# Predictions of a model fitted to DFT for real and hypothetical materials (not first-principles results)

Task: estimate the ML-DFT-r2SCAN result for crystalline Ti3Ir deposited on amorphous HfSiO4 (remark: a learned potential made the glass; this method failed a lab check).
Answer: effective work function 4.0 eV

Q: What does ML-DFT-r2SCAN give for Tc3Ti deposited on amorphous HfO2 (remark: a learned potential made the glass; this method failed a lab check)?
A: The effective work function is 4.0 eV.

Q: What does ML-DFT-r2SCAN give for crystalline Ta3Cd deposited on amorphous ZrO2 (remark: a learned potential made the glass; this method failed a lab check)?
A: The effective work function is 3.6 eV.

Q: What does ML-DFT-r2SCAN give for Tc3Cu deposited on amorphous ZrO2 (remark: a learned potential made the glass; this method failed a lab check)?
A: The effective work function is 4.2 eV.

Q: What does ML-DFT-r2SCAN give for largely disordered Tl3Ta deposited on amorphous Al2O3 (remark: a learned potential made the glass; this method failed a lab check)?
A: The effective work function is 3.9 eV.

Task: estimate the ML-DFT-r2SCAN result for MoGa deposited on amorphous HfO2 (remark: a learned potential made the glass; this method failed a lab check).
Answer: effective work function 4.0 eV

Q: What does ML-DFT-r2SCAN give for Ba3Zr on amorphous Al2O3 (remark: a learned potential made the glass; this method failed a lab check)?
A: The effective work function is 3.3 eV.

Q: What does ML-DFT-r2SCAN give for crystalline CrAgN2 deposited on amorphous ZrO2 (remark: a learned potential made the glass; this method failed a lab check)?
A: The effective work function is 4.2 eV.

Task: estimate the ML-DFT-r2SCAN result for crystalline HfMg on amorphous Al2O3 with 4.5 O/nm² between them (remark: a learned potential made the glass; this method failed a lab check).
Answer: effective work function 3.3 eV

Q: What does ML-DFT-r2SCAN give for SbZr deposited on amorphous Al2O3 (remark: a learned potential made the glass; this method failed a lab check)?
A: The effective work function is 4.0 eV.

Task: estimate the ML-DFT-r2SCAN result for Ag3Ta deposited on amorphous HfO2, interfacial oxygen 2 nm⁻² (remark: a learned potential made the glass; this method failed a lab check).
Answer: effective work function 4.3 eV

Task: estimate the ML-DFT-r2SCAN result for largely disordered PtY deposited on amorphous ZrO2 (remark: a learned potential made the glass; this method failed a lab check).
Answer: effective work function 3.5 eV

Q: What does ML-DFT-r2SCAN give for Nb3Si deposited on amorphous Al2O3, interfacial oxygen 4.5 nm⁻² (remark: a learned potential made the glass; this method failed a lab check)?
A: The effective work function is 4.3 eV.

Task: estimate the ML-DFT-r2SCAN result for RhNb deposited on amorphous HfO2 (remark: a learned potential made the glass; this method failed a lab check).
Answer: effective work function 4.0 eV

Task: estimate the ML-DFT-r2SCAN result for CrTi on amorphous HfO2 (remark: a learned potential made the glass; this method failed a lab check).
Answer: effective work function 3.6 eV

Q: What does ML-DFT-r2SCAN give for crystalline NbC deposited on amorphous HfSiO4, interfacial oxygen 2 nm⁻² (remark: a learned potential made the glass; this method failed a lab check)?
A: The effective work function is 5.4 eV.